# Machine-learning estimates for materials that may not exist

Crystal	Symmetry	System	Functional	Remark	Result
Al2Zn3GeSb8	P41212	-	ML-r2SCAN+rVV10	-	predicted band gap Eg 0.68 eV
Ca2Y2Hf5Ni6Sn5Bi2S2	I-4m2	-	ML-DFT-r2SCAN	-	enthalpy of formation -0.90 eV/atom
Na4Zr2Cu2SnW2O17	P-1	-	ML-PBE0	without LO-TO splitting	maximum zone-center phonon frequency (no LO-TO splitting) 913 cm^-1
Ga2(CH4N2P)2(NO)4(P2O3)	P-1	(010) slab	ML-RPBE	-	adsorption energy of atomic hydrogen at the GGA-RPBE level 1.03 eV
Ga2AlS4	P42/n	-	ML-r2SCAN+rVV10	-	incompressibility 28.0 GPa
YGaMoO6	P212121	-	ML-DFT-HSE06	-	predicted band gap Eg 3.95 eV
Na2NiPuO6	P21/c	neutral oxygen-site vacancy, O-rich regime	ML-r2SCAN+U	-	energy of formation 0.99 eV
β-Al0.5In0.25Ga1.25O3–β-(Al0.375Ga0.625)2O3 heterointerface, (−201) orientation, at the in-plane lattice constant of β-AlGaO3	-	-	an ML model of a dielectric-dependent hybrid+SOC	this method failed a lab check	conduction band offset Ec(β-Al0.75Ga1.25O3) − Ec(β-Al0.5In0.25Ga1.25O3) 0.39 eV
ZnAl31As31Po	Cm	Po vacancy, in the growth that favours it most	ML-r2SCAN with HSE06 band edges	further charges may be stable	defect formation energy E^f for a mid-gap Fermi level 2.16 eV
Ba2CeS4	I4/mmm	-	ML-HSEsol	-	enthalpy of formation -2.17 eV/atom
Tl2SnTeN2	Pnma	(100) surface	ML-r2SCAN+rVV10	-	surface energy γ 0.28 J/m2
YIn3/ZnS(001)	-	-	ML-r2SCAN with HSE06 band edges	this method failed a lab check	electron barrier height 0.78 eV
MoGa31Sn8Sb16Te8	Cm	-	ML-r2SCAN+rVV10	-	incompressibility 51.1 GPa
ordered Hg0.75Zn0.25S	P-43m	substitutional lanthanum impurity at the mercury site, in the growth regime where the defect forms most readily	ML-r2SCAN+rVV10 with HSE06 band edges	further charges may be stable	defect formation energy E^f for a mid-gap Fermi level 0.84 eV
Cs2UF6	P-3m1	(10-13) surface, from the bulk band edges	ML-r2SCAN+U	-	ionisation energy 4.79 eV
Zr2FeNi2	P4/mbm	(100) surface	ML-DFT-r2SCAN	-	work function Φ 3.88 eV